Machine-learning estimates, not calculations

{"compound": "I41/amd Sn(110) on P4/mmm FePt(001)", "method": "estimated r2SCAN+rVV10", "ideal work of separation [J m-2]": 3.03}